Task: estimate the ML-r2SCAN+rVV10 result for a-Al<sub>42</sub>N<sub>58</sub> (ρ = 2.895 g/cm³) (remark: a learned potential made the glass).
Answer: energy of formation -1.32 eV/atom

Task: estimate the ML-r2SCAN+rVV10 result for a-Si<sub>0.86</sub>Zr<sub>0.09</sub>Al<sub>0.05</sub>O<sub>1.975</sub> (remark: a learned potential made the glass).
Answer: energy of formation -3.03 eV/atom

Q: What does ML-r2SCAN+rVV10 give for a-Si<sub>0.94</sub>W<sub>0.06</sub>O<sub>x</sub>N<sub>y</sub> (N/(N+O) = 0.45) (remark: a learned potential made the glass)?
A: The energy of formation is -1.96 eV/atom.

Task: estimate the ML-r2SCAN+rVV10 result for a-As<sub>14</sub>S<sub>3</sub>Se<sub>83</sub> (remark: a learned potential made the glass).
Answer: energy of formation 0.06 eV/atom